- CaYO2Cl (space group P21/m, #11), (100) surface: ML-r2SCAN+rVV10 surface energy per unit area 0.6 J/m^2
- Ba3SnO(100)/Ca2Pt3O8(0001) Schottky contact: ML-r2SCAN+rVV10 with HSE06 band edges (remark: this method failed a lab check) electron barrier height 1.1 eV
- TiN(100)/Li2Te(110) Schottky contact: ML-r2SCAN+rVV10 with HSE06 band edges (remark: this method failed a lab check) electron barrier height 1.1 eV
- Ba3As4 (space group Fdd2, #43): ML-G0W0 with spin-orbit coupling predicted VBM–CBM gap 1.2 eV
- LaAsO4 (space group Pnma): ML-r2SCAN+rVV10 G 42 GPa
- HfNi2Ga on a GaAs(100) substrate: ML-r2SCAN with HSE06 band edges (remark: this method failed a lab check) electron barrier height 0.5 eV
- P6/mmm YGa2(0001) on F-43m BeSe(110): ML-r2SCAN+rVV10 with HSE06 band edges (remark: this method failed a lab check) electron barrier height 1.0 eV
- Hf6ON5 (space group R3m, #160): ML-r2SCAN predicted VBM–CBM gap 0.0 eV
- CsIn3Cu6Pd2Au3 (space group Cm, #8): ML-r2SCAN G 19 GPa
- CsRbGeO2S (space group C2/m, #12): ML-HSE06 predicted VBM–CBM gap 4.4 eV
- Cu4Ge2Te4PdPtS4 (space group R-3m, #166): ML-r2SCAN+rVV10 G 24 GPa
- Rb2MgScMnZnGe3 (space group Pccm, #49): ML-r2SCAN G 19 GPa
- Co(Mn2O5)(HMnO3) (space group Pnma, #62): ML-r2SCAN+U electron band mass 2.6 m0
- ordered CdTe0.75S0.25 (space group P-4m2, #115), Te_{i} defect: ML-r2SCAN with HSE06 band edges (remark: further charges may be stable) ε(+/0) − Ev 0.3 eV
- Sc6Ti20CrC26 (space group R-3m, #166): ML-r2SCAN heat of formation -0.8 eV/atom
- ScTiMn3Ge (space group P63mc, #186), (10-10) surface: ML-r2SCAN surface energy per unit area 1.7 J/m^2
- Sr3HfV3O12 (space group I41/a, #88): ML-HSEsol predicted VBM–CBM gap 2.1 eV
- amorphous 81GeO2–11.3Al2O3–7.7Y2O3 (mol%): an ML model of a learned potential mass density ρm 3.6 g/cm³
- La2SiP (space group R-3m, #166): ML-r2SCAN predicted VBM–CBM gap 0.0 eV
- P3121 BeF2(10-10) on P4/nmm SrTiN2(001), fit 2: ML-r2SCAN+rVV10 with HSE06 band edges valence band offset of the film with respect to the substrate -6.1 eV
- Rb2NiNp3O12 (space group C2/m): ML-r2SCAN+U bulk modulus B0 62 GPa
- ScTi3N5 (space group P-1): ML-HSE06 ε∞ 10
- C2/m As2Te3(001) on Fm-3m BaS(100): ML-r2SCAN+rVV10 with HSE06 band edges valence band offset of the film with respect to the substrate 1.1 eV
- AlSnSbSe (space group P3m1): ML-r2SCAN+rVV10 (remark: without LO-TO splitting) maximum zone-center phonon frequency (no LO-TO splitting) 357 1/cm